A fitted model's guesses for possibly hypothetical materials

Formula  Space group  Case  Theory  Remark  Result
Cs$_{2}$RbVS$_{4}$  P2$_{1}$/m  -  ML-r2SCAN+rVV10  -  isotopically pure average lattice thermal conductivity at room temperature (r2SCAN, BTE) 0.37 W/(m·K)
Cs$_{3}$VO$_{2}$S$_{2}$  Imm2  S–V antisite pair, charge: 0  ML-DFT (r2SCAN)  -  total energy change on exchanging the positions of two nearby atoms 5.05 eV
Ba$_{2}$LaMg  P4mm  neutral barium monovacancy ($\mathrm{V_{Ba}}$), under barium-rich conditions  ML-DFT (r2SCAN)  -  defect formation energy 1.11 eV
ZnCu$_{2}$Ag$_{2}$Ge$_{2}$S$_{7}$  P4/mbm  substitutional ytterbium on the silver site ($\mathrm{Yb_{Ag}}$), at the chemical potential limit most favorable to the defect  ML-r2SCAN with HSE06 band edges  further charges may be stable  defect formation enthalpy with the Fermi energy at midgap 1.15 eV
TiN (001)/MoB$_{2}$ (10$\bar{1}$4) (rhombohedral MoB$_{2}$ structure)  -  -  ML-r2SCAN+rVV10  this method failed a lab check  interfacial cleavage energy 2.14 J m-2
amorphous MgAlLaO$_{x}$N$_{y}$ (Mg:Al:La = 68:23:9, O:N = 72:28)  -  -  ML-r2SCAN+rVV10  a learned potential made the glass  mass density ρ$_{m}$ 3.40 g/cc
W (110)/TaN-terminated TaN (11$\bar{2}$1) (ε-TaN structure)  -  -  ML-r2SCAN+rVV10  this method failed a lab check  interfacial cleavage energy 4.02 J m-2
Ca$_{2}$N/GeS monolayer junction  -  -  ML-r2SCAN+rVV10 with HSE06 band edges  this method failed a lab check  n-type barrier height 0.94 eV
SnWNO6  P21  -  ML-DFT (r2SCAN)  -  compression modulus 74 GPa
LaCuAl  P-62m  -  ML-DFT (PBEsol)  -  ρ(300 K) 76 μΩ-cm
crystalline Tc in contact with amorphous HfSiO$_{4}$  -  -  ML-DFT (r2SCAN)  a learned potential made the glass; this method failed a lab check  effective work function (EWF) 4.53 eV
Ni3Ge9Au2O4  Cc  -  ML-DFT (r2SCAN)  -  unscreened plasma frequency 2.05 eV
Ce$_{2}$ZnCuO$_{6}$  P2$_{1}$/c  -  ML-r2SCAN+U  -  electron band mass 14.7 m_0
Pb$_{3}$Ni in contact with amorphous Al$_{2}$O$_{3}$, with 2 O/nm² at the interface  -  -  ML-DFT (r2SCAN)  a learned potential made the glass; this method failed a lab check  effective work function (EWF) 4.51 eV
Ba$_{2}$MgCaPt$_{4}$  P2/c  (010) surface  ML-RPBE  -  RPBE ΔE$_{ads}$(*O) -0.19 eV
amorphous Bi$_{0.59}$Ba$_{0.3}$Ta$_{0.11}$O$_{1.46}$  -  -  ML-r2SCAN+rVV10  a learned potential made the glass  mass density ρ$_{m}$ 7.23 g/cc
trigonal CaMg$_{2}$As$_{2}$ (10$\bar{1}$1)/tetragonal BaTiO$_{3}$ (110) interface, lattice match 2  -  -  ML-r2SCAN+rVV10  this method failed a lab check  work of separation (WoS) 0.86 J m-2
BaCaTe$_{4}$  P4/nbm  substitutional nitrogen on the tellurium site ($\mathrm{N_{Te}}$), at the chemical potential limit most favorable to the defect  ML-r2SCAN+rVV10 with HSE06 band edges  further charges may be stable  defect formation enthalpy with the Fermi energy at midgap 3.55 eV
film of hexagonal Hf (10$\bar{1}$1) on monoclinic NdB$_{3}$O$_{6}$ (10$\bar{1}$)  -  -  ML-r2SCAN+rVV10 with HSE06 band edges  this method failed a lab check; 4f levels left out  n-type barrier height 2.69 eV
TiB$_{2}$/Ge (111) Schottky junction  -  -  ML-DFT (r2SCAN)  -  interfacial energy σ 2.16 J m-2
cubic ScPt$_{3}$ (100)/cubic ZrO$_{2}$ (110) interface  -  -  ML-r2SCAN+rVV10  this method failed a lab check  work of separation (WoS) 2.11 J m-2
CdFe2(AsO4)2(OH)2  P21/c  -  ML-r2SCAN+U  -  shear modulus μ 46.7 GPa
amorphous Al$_{0.67}$Ge$_{0.22}$Sc$_{0.11}$O$_{1.61}$  -  -  an ML model of a learned potential  -  ρ$_{mass}$ 3.29 g/cc
FrFeF$_{4}$  Pnma  -  ML-hybrid DFT (HSE06)  -  estimated electronic band gap 4.80 eV
Be$_{2}$GeTe$_{4}$  I$\bar{4}$2m  temperature: 300  ML-r2SCAN+rVV10  -  isotopically pure average lattice thermal conductivity at room temperature (r2SCAN, BTE) 10.0 W/(m·K)
In$_{2}$TaRh$_{3}$As$_{3}$  Cc  -  ML-DFT (r2SCAN)  -  shear modulus μ 48.9 GPa
NaAl$_{2}$AsTe$_{2}$  Cmc2$_{1}$  at a temperature of 300 K  ML-r2SCAN+rVV10  -  lattice thermal conductivity without isotope scattering 2.62 W/(m·K)
Zn3Be4O7  P21  (100) surface, from the bulk band edges  ML-hybrid DFT (HSE06)  -  IP 7.47 eV
NiBr$_{2}$  P2$_{1}$/c  -  ML-hybrid DFT (HSE06)  -  estimated electronic band gap 3.24 eV
Ti$_{3}$GeC$_{2}$  P6$_{3}$/mmc  neutral germanium monovacancy ($\mathrm{V_{Ge}}$), under germanium-rich conditions  ML-DFT (r2SCAN)  -  defect formation energy 1.90 eV
Sr$_{3}$Ru in contact with amorphous ZrO$_{2}$  -  -  ML-DFT (r2SCAN)  a learned potential made the glass  work per unit area to separate the interface without relaxation 2.85 J m-2
W$_{2}$Be$_{5}$B$_{4}$  Fmmm  -  ML-r2SCAN, quasi-harmonic to first order  -  average linear CTE at room temperature (r2SCAN) 7.2 10⁻⁶/K